Compound	Space group	System	Functional	Result
monoclinic Ba5SrTe6	C2/m	Ba_i migration, ion charge: 2, path: the easiest	ML-HSE06 on a learned potential's paths	migration energy 0.8 eV
A15 W	-	Cr in dilute solid solution	ML-r2SCAN	solution enthalpy referenced to the pure solute element 0.4 eV